Surrogate-model predictions for known or invented materials (not simulated directly):

- CsRb4I5 (R-3m): ML-r2SCAN+rVV10 mean electron mass 0.35 m_e
- Cs3Bi2P3S12 (Pnma): ML-DFT (r2SCAN) mean electron mass 1.56 m_e
- Ag3Sc(AsO4)2 (P-3m1): ML-DFT (r2SCAN) mean electron mass 0.39 m_e
- NaMgScTeSe2 (R-3m): ML-r2SCAN+rVV10 mean electron mass 0.79 m_e
- Y3PO7 (Cmcm): ML-DFT (r2SCAN) mean electron mass 1.01 m_e
- Ba3NiSb2O9 (P63/mmc): ML-r2SCAN+U mean electron mass 0.41 m_e
- C8H6BrIN2O3 (P-1): ML-r2SCAN+rVV10 mean electron mass 6.2 m_e
- C5H5AgN2O2 (P1): ML-r2SCAN+rVV10 mean electron mass 3.6 m_e
- Rb4U2SnPbO12 (P-1): ML-DFT (r2SCAN) mean electron mass 9.9 m_e
- C14H18GeO12Se2 (P-1): ML-r2SCAN+rVV10 mean electron mass 4.9 m_e
- Cs2Tl9Hg3Cl29 (cesium thallium mercury chloride) (C2/m): ML-r2SCAN+rVV10 mean electron mass 1.48 m_e
- TlCrGeCl6 (P312): ML-r2SCAN+rVV10 mean electron mass 5.1 m_e
- Mg2ZrTiO6 (P-1): ML-DFT (r2SCAN) mean electron mass 4.6 m_e
- Cs2Ba2Ca8Cd2Te13 (I4/mmm): ML-r2SCAN+rVV10 mean electron mass 0.39 m_e
- Nd(CO3)3·6H2O (P-1): ML-r2SCAN+rVV10 mean electron mass 15.6 m_e
- Li2VAg2F12 (lithium vanadium silver fluoride) (P-1): ML-DFT (r2SCAN) mean electron mass 9.1 m_e
- AlGeTaO6 (P42nm): ML-DFT (r2SCAN) mean electron mass 0.94 m_e
- Ho2HgSe4 (holmium mercury selenide) (Pnma): ML-DFT (r2SCAN) mean electron mass 0.41 m_e
- CrSbS (P213): ML-DFT (r2SCAN) mean electron mass 2.02 m_e
- Ca2ZrBeSi9O23 (P21): ML-DFT (r2SCAN) mean electron mass 0.99 m_e
- Co2OF3 (Cm): ML-r2SCAN+U mean electron mass 14.7 m_e
- Ca3SbAs (Pmmn): ML-r2SCAN+rVV10 mean electron mass 0.56 m_e
- C3H6N6O (R-3m): ML-DFT (r2SCAN) mean electron mass 6.1 m_e
- GeH2I2 (C2/m): ML-r2SCAN+rVV10 mean electron mass 0.38 m_e